Machine-learning estimates, not calculations

HfZrO4 (Pc), complex of C in place of one Hf atom and Ta at a Zr site, an ordered alloy / estimated HSE06 (remark: shallow levels aren't counted) / transition level above valence band (+4/+3) 0.44 eV
monoclinic ZrO2, Be on the Zr sublattice with a single N atom replacing O as its nearest neighbour / ML-estimated HSE06 (remark: shallow levels aren't counted) / 0/-3 level relative to the VBM 2.71 eV
3C-SiC (F-43m), V_C-F_i pair / estimated HSE06 (remark: shallow levels aren't counted) / E(+3/+1) − E_VBM 0.36 eV
theta-Al2O3, Si on O's site next to interstitial Fe / ML-HSE06 (remark: shallow levels aren't counted) / +7/+6 level, VBM-referenced 0.04 eV
polar orthorhombic HfO2, Si substituting for O with substitutional Si on the Hf site as its nearest neighbour / ML-HSE06 (remark: shallow levels aren't counted) / location of ε(0/-2) above the valence band edge 3.63 eV
β-Ga2O3 (C2/m), nearest-neighbor pair of a F_i interstitial and a carbon interstitial / ML-predicted HSE06 (remark: shallow levels aren't counted) / location of ε(+2/+1) above the valence band edge 0.49 eV